- CrTi4Pd5 (10-17) [R-3m]: ML-DFT-r2SCAN surface energy γ 1.7 J/m^2